# A fitted model's guesses (not calculations)

crystal & functional & remark & n-type Schottky barrier [eV] \\
\hline
1L-GaSe/Pd(110) interface & ML-r2SCAN+rVV10 with HSE06 band edges & this method failed a lab check & 1.19 \\
1L-GeS/Mg(10$\bar{1}$0) interface & ML-r2SCAN+rVV10 with HSE06 band edges & this method failed a lab check & 0.61 \\